A machine-learned model estimated all of the following values to approximate the stated functional; they are not calculations or measurements. Some random noise has been added.

For reference, the ML-estimated DFT-HSE06 binding energy (neutral defects, > 0 is attractive) for the complex formed by a Mn interstitial and an Ag interstitial in carbon (Fd-3m) is 3.4 eV.
For the binding energy Eb for neutral defects (energy released on pairing) for F on O's site next to P on O's site in HfSiO4 (I41/amd), the ML-estimated DFT-HSE06 value is about 4.1 eV.
For the E_bind (energy cost of separating the pair) for neutral defects of the S_Ge-Ti_Ge associate in diamond-cubic Ge (Fd-3m), ML-estimated DFT-HSE06 yields about 1.7 eV.
The value we adopt for the ML-estimated DFT-HSE06 binding energy E_b (positive if bound) for neutral defects of a selenium substitutional on sulfur neighboring a fluorine substitutional on sulfur in zincblende zinc sulfide (F-43m) is 0.6 eV.
Q: What is the ML-estimated r2SCAN+rVV10 relaxed work of separation for an overlayer of In(101) on C-ended W2C(110) with a sheet density of 7.5e14 P atoms per cm² at the buried interface (remark: this method has passed no lab check, and failed one on pairs that react)? A: 1.5 J/m^2.
In the case of the Co_i-Cl_i associate in cubic zinc monoselenide, the pair binding energy (neutral pair from neutral constituents, positive = bound) from ML-estimated DFT-HSE06 is about 2.60 eV.
The entry for a nearest-neighbor Cᵢ–Ruᵢ pair in α-quartz germanium(IV) oxide records the ML-estimated DFT-HSE06 binding energy (positive if they attract) (between neutral defects) as 4.13 eV.
ML-estimated DFT-HSE06 predicts the binding energy of the complex (neutral defects, positive means attraction) for barium incorporated on the lanthanum sublattice next to nickel incorporated on the aluminum sublattice in rhombohedral perovskite LaAlO3 to be 0.5 eV.
